ML estimates for possibly hypothetical materials (not calculations)

[ML-r2SCAN+rVV10] CoK₆S₄ in P6₃mc, at 300 kelvin: isotopically pure lattice thermal conductivity = 1.41 W/(m K)
[ML-r2SCAN meta-GGA] BeMg₂S₃ in Imm2: static permittivity = 7.0
[ML-r2SCAN meta-GGA] ordered ScNa₀.₅K₀.₅O₂ in Cm: static permittivity = 16.0
[ML-r2SCAN+U, with HSE06's ε∞] Fe₃AlY₄S₃O₉ in P6₃cm: static permittivity = 16.0